- Cu3Se2O6Cl2 in bilayer form: ML-r²SCAN+rVV10 (remark: this method failed a lab check) work of separation 0.27 J/m²
- SnSe monolayer on a TiTe2 electrode: ML-r²SCAN+rVV10 with HSE06 band edges (remark: this method failed a lab check) electron barrier 1.4 eV